{"compound": "SnPO3F", "space_group": "P21/c", "method": "ML-r²SCAN and r²SCAN+rVV10", "electronic dielectric constant": 3.13}